Crystal; Symmetry; Functional; Plasma frequency [eV]
Nb2ZnFe3; P63/mmc; ML-r2SCAN; 2.41
barium gold silicide (BaAu4Si2); Cmmm; ML-r2SCAN; 5.45
Sc6Cu5Al; Cmmm; ML-r2SCAN; 3.81
Y3Mg intermetallic; Imm2; ML-r2SCAN; 2.22
La3Cu3Al8 intermetallic; P-6m2; ML-r2SCAN; 3.02
PdPt7Ge2Bi2; P-1; ML-r2SCAN; 3.84
Y3Co4Cu4; I-43m; ML-r2SCAN; 2.03
MgZr5In4 intermetallic; P4/mmm; ML-r2SCAN; 4.15
La2IrPd3In2 intermetallic; P2_1/m; ML-r2SCAN; 3.31
Y2Pt4InGa3 intermetallic; P-4m2; ML-r2SCAN; 4.55
CsRb2In6; Imma; ML-r2SCAN; 2.49
hafnium telluride (Hf18Te17); P4mm; ML-r2SCAN+rVV10; 2.10
Zn8InGa4Ag4; P-31m; ML-r2SCAN; 7.34
V4GeSiN2; P-6m2; ML-r2SCAN; 3.53
ZrFeCo2 intermetallic; Imm2; ML-r2SCAN; 3.17
Sc2MgCu2Au2Al; P-4m2; ML-r2SCAN; 4.88